Estimates for ideal, clean interfaces

Compound; Functional; Remark; Result
Ni(111) on MgWO4(−111) (wolframite structure); estimated r²SCAN+rVV10; this method failed a lab check: a work of adhesion's change between two substrates; work of interfacial separation per unit area 1.1 J m⁻²
β-Mo2N(101)/hexagonal CuAlO2(11-20) interface; estimated r²SCAN+rVV10; this method failed a lab check: work of separation; interface separation energy 2.17 J m⁻²
tetragonal Hf5Te4(100)/zinc-blende ZnTe(110) interface; estimated r²SCAN+rVV10; this method failed a lab check: work of separation; interface separation energy 0.3 J m⁻²
R-3m B13C2(0001) on Pnma LaGaO3(110); estimated r²SCAN+rVV10; this method failed a lab check: work of separation; interface separation energy 3.58 J m⁻²
P63/mmc Ti(10-11) on R-3m Bi2Te3(0001); estimated r²SCAN+rVV10; this method failed a lab check: work of separation; interface separation energy 2.29 J m⁻²
Pt3Sn(111) on Zr-ended Zr2SnC(0001) (211 MAX structure); estimated r²SCAN+rVV10; this method has passed no lab check, and failed one on pairs that react; work of interfacial separation per unit area 4.61 J m⁻²
Au(111) on Nb2O5(110) (B-type pentoxide structure); estimated r²SCAN+rVV10; this method failed a lab check: a work of adhesion's change between two substrates; work of interfacial separation per unit area 0.68 J m⁻²
hexagonal YCu5(10-10)/orthorhombic ScGe2(010) interface; estimated r²SCAN+rVV10; -; interface separation energy 2.96 J m⁻²
tetragonal Ti5Si4(101)/tetragonal Ca4Sb2O(001) interface; estimated r²SCAN+rVV10; this method failed a lab check: work of separation; interface separation energy 1.16 J m⁻²
tetragonal Fe2B(101)/trigonal CaZn2As2(10-11) interface; estimated r²SCAN+rVV10; this method failed a lab check: work of separation; interface separation energy 1.64 J m⁻²
PbFCl-type NdSF(001)/tetragonal Bi2O2Se(112) interface; estimated r²SCAN+rVV10; -; interface separation energy 0.51 J m⁻²
Pm-3n Nb3Sn(111) on Fm-3m Cs2TeCl6(111); estimated r²SCAN+rVV10; this method failed a lab check: work of separation; interface separation energy 1.43 J m⁻²
P63/mmc Nb2GaC(0001) on P63/mmc Ru(10-10); estimated r²SCAN+rVV10; -; interface separation energy 5.94 J m⁻²
hexagonal Ta3AlC2(0001)/C15 LuIr2(111) interface; estimated r²SCAN+rVV10; -; interface separation energy 5.92 J m⁻²
orthorhombic IrGe(011)/D03 Fe3Al(100) interface; estimated r²SCAN+rVV10; -; interface separation energy 3.83 J m⁻²
body-centered tetragonal In(110)/cubic LaPt2(111) interface; estimated r²SCAN+rVV10; -; interface separation energy 2.28 J m⁻²
tetragonal BaNb4O6(001)/orthorhombic Ag2SO4(001) interface; estimated r²SCAN+rVV10; this method failed a lab check: work of separation; interface separation energy 1.17 J m⁻²
cubic MnS(100)/monoclinic LaTaO4(001) interface; estimated r²SCAN+rVV10; -; interface separation energy 0.96 J m⁻²
P6/mmm FeSn(0001) on P6/mmm TiB2(0001); estimated r²SCAN+rVV10; -; interface separation energy 4.5 J m⁻²
tetragonal MoO2(001)/tetragonal KAlF4(001) interface; estimated r²SCAN+rVV10; this method failed a lab check: work of separation; interface separation energy 0.33 J m⁻²
Zr(0001) on Bi2O3(−101) (bismite structure); estimated r²SCAN+rVV10; this method failed a lab check: a work of adhesion's change between two substrates; work of interfacial separation per unit area 4.05 J m⁻²
cubic HoTe(100)/hexagonal PtSn(10-11) interface; estimated r²SCAN+rVV10; -; interface separation energy 2.01 J m⁻²
hexagonal WC(10-10)/WC-type ZrTe(10-11) interface; estimated r²SCAN+rVV10; -; interface separation energy 3.38 J m⁻²
cubic LaPb3(111)/monoclinic Nb2Se(100) interface; estimated r²SCAN+rVV10; -; interface separation energy 1.37 J m⁻²
fluorite-type NiSi2(111)/tetragonal SnO(001) interface; estimated r²SCAN+rVV10; this method failed a lab check: work of separation; interface separation energy 0.52 J m⁻²
cubic VH2(111)/hexagonal Ru7B3(0001) interface; estimated r²SCAN+rVV10; -; interface separation energy 3.75 J m⁻²
I4/mcm Co2B(110) on P6422 TaSi2(0001); estimated r²SCAN+rVV10; -; interface separation energy 4.81 J m⁻²
AlB2-type ThNi2(10-11)/fcc Pt(100) interface; estimated r²SCAN+rVV10; -; interface separation energy 4.66 J m⁻²
orthorhombic ScGe2(021)/cubic CsCl(110) interface; estimated r²SCAN+rVV10; this method failed a lab check: work of separation; interface separation energy 0.37 J m⁻²
hexagonal ScTe(10-10)/β-YSF(0001) interface; estimated r²SCAN+rVV10; this method failed a lab check: work of separation; interface separation energy 0.85 J m⁻²
bcc V(100)/orthorhombic Si2N2O(100) interface; estimated r²SCAN+rVV10; this method failed a lab check: work of separation; interface separation energy 3.26 J m⁻²
orthorhombic Ru5Si3(010)/cubic Ge(111) interface; estimated r²SCAN+rVV10; this method failed a lab check: work of separation; interface separation energy 2.74 J m⁻²